Rough figures, taken from calculations and perturbed at random.

Modelling Fe on Ga's site next to In on Ga's site in beta-Ga2O3 (C2/m) with approximate HSE06 hybrid DFT, one finds that the donor ionization energy (+/0) is about 3.6 eV.
For the Ga_Ge–N_O pair in argutite (GeO2) (remark: Ga_Ge–N_O(+3) has rearranged away from the named sites), approximate HSE06 hybrid DFT gives the (3+/−) transition level below the conduction band as 2.8 eV.
The approximate HSE06 hybrid DFT number for the (−/2−) double acceptor level below the conduction band of the S_As–V_Ga pair in cubic GaAs is about 1.2 eV.
Next is the S_N–F_i pair in wurtzite GaN (remark: the host may rearrange around S_N–F_i(+2)), where approximate HSE06 hybrid DFT puts the (2+/0) transition level below the conduction band at about 2.3 eV.
For a system consisting of the Sc_Hf–Ta_Hf pair in HfZrO4 (Pc, monoclinic, chemically ordered alloy) (remark: some electrons of Sc_Hf–Ta_Hf(-4) may be the host's own), the approximate HSE06 hybrid DFT (−/4−) transition level below the conduction band is 0.7 eV.
Approximate HSE06 hybrid DFT | the Si_In–V_As pair in CuAu-I ordered InGaAs2 (P-4m2, tetragonal, chemically ordered alloy) (remark: the host may rearrange around Si_In–v_As(0)) | (2+/0) transition level below the conduction band | 0.32 eV
At the approximate HSE06 hybrid DFT level, the donor ionization energy (+/0) for O on C's site next to P on C's site in C (Fd-3m) is 2.99 eV.
Evaluating the (2+/0) transition level below the conduction band for the Re_Mo–H_i pair in 2H-MoS2 with approximate HSE06 hybrid DFT gives about 1.35 eV.
For reference, the approximate HSE06 hybrid DFT (3+/+) transition level below the conduction band for the Lu_Hf–S_O pair in monoclinic HfO2 (remark: a level of Lu_Hf–S_O may be missing) is about 3.88 eV.
Approximate HSE06 hybrid DFT | the Ta_Hf–Y_Hf pair in m-HfO2 | donor ionization energy (+/0) | about 5.90 eV
We consider the Hf_Al–Zr_Al pair in corundum (Al2O3), for which the approximate HSE06 hybrid DFT (2+/+) double donor level below the conduction band is 2.85 eV.
Q: What is the approximate HSE06 hybrid DFT donor ionization energy (+/0) for the point defect Mg_B in h-BN? A: about 5.14 eV.
According to approximate HSE06 hybrid DFT, the (+/−) transition level below the conduction band for the Si_Hf–H_i pair in HfSiO4 (I41/amd, tetragonal) equals 3.5 eV.
We consider the N_O–Si_Hf pair in ferroelectric orthorhombic HfO2 (remark: N_O–Si_Hf(+4) has rearranged away from the named sites), for which the approximate HSE06 hybrid DFT (4+/3+) transition level below the conduction band is 3.8 eV.
Evaluating the (−/3−) transition level below the conduction band for Al on Y's site next to a vacancy of Y in cubic Y2O3 (Ia-3) (remark: the host may rearrange around Al_Y–v_Y(-1)) with approximate HSE06 hybrid DFT gives 3.67 eV.
The approximate HSE06 hybrid DFT result for the (0/−) acceptor level below the conduction band of the point defect N_O in alpha-Al2O3 (R-3c, rhombohedral) is about 5.18 eV.
